HfGeSe3O (P2_1/c), 300 K; ML-r2SCAN+rVV10; median mean free path of heat-carrying phonons: 32.0 nm
BaGeTe2 (R3m), 300 K; ML-r2SCAN+rVV10; median mean free path of heat-carrying phonons: 9.1 nm
ScSeS (P-1), 300 K; ML-DFT-r2SCAN; median mean free path of heat-carrying phonons: 12.4 nm
CaCuGeO4 (Pnma), at 300 K; ML-r2SCAN+U; median mean free path of heat-carrying phonons: 35.9 nm